Surrogate-model predictions

With ML-predicted r²SCAN+rVV10, we obtain for Pd₂B(101) grown on FeNi₃(110) an interfacial work of separation of 3.7 J m-2.